the amorphous Ho<sub>2</sub>Zr<sub>2</sub>O<sub>7</sub>/Si<sub>3</sub>Ge heterojunction was studied in ML-r²SCAN with hybrid band edges (remark: a learned potential made the glass; this method failed a lab check; 4f levels left out), where its E<sub>c</sub>(insulator) - E<sub>c</sub>(semiconductor) equals 1.75 eV.

the amorphous HfZnO<sub>3</sub>/InGaAs<sub>2</sub> heterojunction was studied in ML-r²SCAN with hybrid band edges (remark: a learned potential made the glass; this method failed a lab check), where its E<sub>c</sub>(insulator) - E<sub>c</sub>(semiconductor) equals 1.98 eV.

Within ML-r²SCAN with hybrid band edges, amorphous Zr0.6Y0.4O1.54N0.17 on GaN (remark: a learned potential made the glass; this method failed a lab check) is found to have an E<sub>c</sub>(insulator) - E<sub>c</sub>(semiconductor) of 1.24 eV.

the amorphous Nb<sub>0.9</sub>Al<sub>0.1</sub>O<sub>2.4</sub>/InGaSb<sub>2</sub> heterojunction was studied in ML-r²SCAN with hybrid band edges (remark: a learned potential made the glass; this method failed a lab check), where its E<sub>c</sub>(insulator) - E<sub>c</sub>(semiconductor) equals 1.44 eV.

the amorphous Sm<sub>2</sub>Si<sub>2</sub>O<sub>7</sub>/SiGe heterojunction was studied in ML-r²SCAN with hybrid band edges (remark: a learned potential made the glass; this method failed a lab check; 4f levels left out), where its E<sub>c</sub>(insulator) - E<sub>c</sub>(semiconductor) equals 2.70 eV.

Within ML-r²SCAN with hybrid band edges, the amorphous Ta<sub>0.7</sub>La<sub>0.3</sub>O<sub>2.2</sub>/GaN heterojunction (remark: a learned potential made the glass; this method failed a lab check) is found to have an E<sub>c</sub>(insulator) - E<sub>c</sub>(semiconductor) of 1.59 eV.

Within ML-r²SCAN with hybrid band edges, amorphous Y0.9Ga0.1O1.5 on GaN (remark: a learned potential made the glass; this method failed a lab check) is found to have an E<sub>c</sub>(insulator) - E<sub>c</sub>(semiconductor) of 1.30 eV.

Within ML-r²SCAN with hybrid band edges, amorphous Ta2O5 on InAlAs2 (remark: a learned potential made the glass; this method failed a lab check) is found to have an E<sub>c</sub>(insulator) - E<sub>c</sub>(semiconductor) of 0.92 eV.

Within ML-r²SCAN with hybrid band edges, the amorphous Ta<sub>0.6</sub>Ho<sub>0.4</sub>O<sub>2.1</sub>/4H-SiC heterojunction (remark: a learned potential made the glass; this method failed a lab check; 4f levels left out) is found to have an E<sub>c</sub>(insulator) - E<sub>c</sub>(semiconductor) of 0.31 eV.

the amorphous Hf<sub>2</sub>P<sub>2</sub>O<sub>9</sub>/Si<sub>3</sub>Ge heterojunction was studied in ML-r²SCAN with hybrid band edges (remark: a learned potential made the glass; this method failed a lab check), where its E<sub>c</sub>(insulator) - E<sub>c</sub>(semiconductor) equals 2.83 eV.

Within ML-r²SCAN with hybrid band edges, the amorphous Nb<sub>0.6</sub>Hf<sub>0.4</sub>O<sub>2.3</sub>/4H-SiC heterojunction (remark: a learned potential made the glass; this method failed a lab check) is found to have an E<sub>c</sub>(insulator) - E<sub>c</sub>(semiconductor) of -0.05 eV.

Within ML-r²SCAN with hybrid band edges, the amorphous Al<sub>0.8</sub>La<sub>0.2</sub>O<sub>1.5</sub>/4H-SiC heterojunction (remark: a learned potential made the glass; this method failed a lab check) is found to have an E<sub>c</sub>(insulator) - E<sub>c</sub>(semiconductor) of 1.08 eV.

the amorphous Zn<sub>0.9</sub>Zr<sub>0.1</sub>O<sub>1.1</sub>/ML WS<sub>2</sub> heterojunction was studied in ML-r²SCAN with hybrid band edges (remark: a learned potential made the glass; this method failed a lab check), where its E<sub>c</sub>(insulator) - E<sub>c</sub>(semiconductor) equals 0.39 eV.

the amorphous Y<sub>0.6</sub>P<sub>0.4</sub>O<sub>1.9</sub>/4H-SiC heterojunction was studied in ML-r²SCAN with hybrid band edges (remark: a learned potential made the glass; this method failed a lab check), where its E<sub>c</sub>(insulator) - E<sub>c</sub>(semiconductor) equals 2.06 eV.

Within ML-r²SCAN with hybrid band edges, the amorphous PrYO<sub>3</sub>/GaN heterojunction (remark: a learned potential made the glass; this method failed a lab check; 4f levels left out) is found to have an E<sub>c</sub>(insulator) - E<sub>c</sub>(semiconductor) of 1.44 eV.

Within ML-r²SCAN with hybrid band edges, the amorphous Tm<sub>0.7</sub>Ti<sub>0.3</sub>O<sub>1.65</sub>/InGaP<sub>2</sub> heterojunction (remark: a learned potential made the glass; this method failed a lab check; 4f levels left out) is found to have an E<sub>c</sub>(insulator) - E<sub>c</sub>(semiconductor) of 1.54 eV.

Within ML-r²SCAN with hybrid band edges, amorphous Hf0.7Ga0.3O1.85 on Si (remark: a learned potential made the glass; this method failed a lab check) is found to have an E<sub>c</sub>(insulator) - E<sub>c</sub>(semiconductor) of 1.18 eV.

Within ML-r²SCAN with hybrid band edges, amorphous HfMgO3 on monolayer WSe2 (remark: a learned potential made the glass; this method failed a lab check) is found to have an E<sub>c</sub>(insulator) - E<sub>c</sub>(semiconductor) of 2.24 eV.

the amorphous Pr<sub>0.7</sub>Ge<sub>0.3</sub>O<sub>1.65</sub>/GaAs heterojunction was studied in ML-r²SCAN with hybrid band edges (remark: a learned potential made the glass; this method failed a lab check; 4f levels left out), where its E<sub>c</sub>(insulator) - E<sub>c</sub>(semiconductor) equals 1.81 eV.

the amorphous Y<sub>0.8</sub>Si<sub>0.2</sub>O<sub>1.6</sub>/InAs heterojunction was studied in ML-r²SCAN with hybrid band edges (remark: a learned potential made the glass; this method failed a lab check), where its E<sub>c</sub>(insulator) - E<sub>c</sub>(semiconductor) equals 3.57 eV.

Within ML-r²SCAN with hybrid band edges, the amorphous Si<sub>0.6</sub>Al<sub>0.4</sub>O<sub>0.72</sub>N<sub>0.72</sub>/ML WS<sub>2</sub> heterojunction (remark: a learned potential made the glass; this method failed a lab check) is found to have an E<sub>c</sub>(insulator) - E<sub>c</sub>(semiconductor) of 1.81 eV.

the amorphous Zr<sub>x</sub>Sn<sub>1−x</sub>O<sub>2</sub> (x = 0.7)/Si heterojunction was studied in ML-r²SCAN with hybrid band edges (remark: a learned potential made the glass; this method failed a lab check), where its E<sub>c</sub>(insulator) - E<sub>c</sub>(semiconductor) equals 0.55 eV.

Within ML-r²SCAN with hybrid band edges, the amorphous Sc<sub>0.7</sub>Zr<sub>0.3</sub>O<sub>1.65</sub>/SiGe<sub>3</sub> heterojunction (remark: a learned potential made the glass; this method failed a lab check) is found to have an E<sub>c</sub>(insulator) - E<sub>c</sub>(semiconductor) of 2.18 eV.

the amorphous Nb<sub>0.5</sub>Tm<sub>0.5</sub>O<sub>1.71</sub>N<sub>0.19</sub>/Si heterojunction was studied in ML-r²SCAN with hybrid band edges (remark: a learned potential made the glass; this method failed a lab check; 4f levels left out), where its E<sub>c</sub>(insulator) - E<sub>c</sub>(semiconductor) equals 0.45 eV.

amorphous La0.5Sm0.5O1.09N0.27 on AlGaAs2 was studied in ML-r²SCAN with hybrid band edges (remark: a learned potential made the glass; this method failed a lab check; 4f levels left out), where its E<sub>c</sub>(insulator) - E<sub>c</sub>(semiconductor) equals 0.71 eV.

Within ML-r²SCAN with hybrid band edges, the amorphous HoO<sub>1.29</sub>N<sub>0.14</sub>/Si<sub>3</sub>Ge heterojunction (remark: a learned potential made the glass; this method failed a lab check; 4f levels left out) is found to have an E<sub>c</sub>(insulator) - E<sub>c</sub>(semiconductor) of 1.66 eV.

the amorphous Sc<sub>0.7</sub>Hf<sub>0.3</sub>O<sub>1.65</sub>/Ge heterojunction was studied in ML-r²SCAN with hybrid band edges (remark: a learned potential made the glass; this method failed a lab check), where its E<sub>c</sub>(insulator) - E<sub>c</sub>(semiconductor) equals 2.70 eV.

Within ML-r²SCAN with hybrid band edges, the amorphous Ta<sub>0.9</sub>Zr<sub>0.1</sub>O<sub>2.45</sub>/4H-SiC heterojunction (remark: a learned potential made the glass; this method failed a lab check) is found to have an E<sub>c</sub>(insulator) - E<sub>c</sub>(semiconductor) of 0.34 eV.

the amorphous B<sub>0.7</sub>Be<sub>0.3</sub>O<sub>1.35</sub>/4H-SiC heterojunction was studied in ML-r²SCAN with hybrid band edges (remark: a learned potential made the glass; this method failed a lab check), where its E<sub>c</sub>(insulator) - E<sub>c</sub>(semiconductor) equals 3.09 eV.

Within ML-r²SCAN with hybrid band edges, the amorphous Al<sub>0.9</sub>Tb<sub>0.1</sub>O<sub>0.6</sub>N<sub>0.6</sub>/GaN heterojunction (remark: a learned potential made the glass; this method failed a lab check; 4f levels left out) is found to have an E<sub>c</sub>(insulator) - E<sub>c</sub>(semiconductor) of 1.54 eV.

Within ML-r²SCAN with hybrid band edges, the amorphous Si<sub>0.9</sub>P<sub>0.1</sub>O<sub>2.05</sub>/ML WS<sub>2</sub> heterojunction (remark: a learned potential made the glass; this method failed a lab check) is found to have an E<sub>c</sub>(insulator) - E<sub>c</sub>(semiconductor) of 2.79 eV.

the amorphous NbTaO<sub>5</sub>/ML MoS<sub>2</sub> heterojunction was studied in ML-r²SCAN with hybrid band edges (remark: a learned potential made the glass; this method failed a lab check), where its E<sub>c</sub>(insulator) - E<sub>c</sub>(semiconductor) equals 0.64 eV.